Output of a DFT surrogate (not calculations):

Calculations on Sc5Ir3 (space group P63/mcm) with ML-r²SCAN yield a plasma frequency ω_p of 2.19 eV.
Calculations on Ba4Cu3SnO9 (space group I41md) with ML-r²SCAN yield a G-modulus of 52 GPa.
Calculations on SrV₂O₆(100) deposited on SrN₂O₆(100) with ML-r2SCAN+rVV10 (remark: this method failed a lab check) yield a separation work of 0.30 J/m2.
Calculations on tetragonal Ca₈AuGa₄ (space group No. 139) with ML-r²SCAN yield a plasma frequency ω_p of 2.43 eV.
With ML-HSE, we obtain for monoclinic BaLi₂GeSe₃S (space group No. 8) a predicted energy gap of 2.55 eV.
With ML-r²SCAN, we obtain for MgNb6Ni2Sn5Au3 (space group Cm) a G-modulus of 59 GPa.
Calculations on antimony dissolved at low concentration in hexagonal Hf (space group No. 194) with ML-r²SCAN yield an E_sol relative to the pure solute element of -0.86 eV.
Calculations on trigonal Y₂Zn₂In₆Cu₃Ni (space group No. 156) with ML-r²SCAN yield a bulk modulus B_0 of 84 GPa.
With ML-r²SCAN, we obtain for the (210) facet of cubic Ti₃Ge (space group No. 223) a workfunction of 3.90 eV.
With ML-r²SCAN, we obtain for YbAl10Cr2Ga4Ni6 (space group C2/m) a G-modulus of 81 GPa.
With ML-r2SCAN with hybrid band edges, we obtain for amorphous In0.6Ti0.4O1.7 on GaN (remark: a learned potential made the glass; this method failed a lab check) a conduction band offset (insulator relative to the semiconductor) of -0.28 eV.
With an ML model of a dielectric-dependent hybrid with spin–orbit coupling, we obtain for the BiScO₃/KNbO₃ heterojunction, (001) orientation, at the in-plane lattice constant of La₀.₅Y₀.₅ScO₃ (remark: this method failed a lab check) a ΔE_v (first layer relative to the second layer) of 0.57 eV.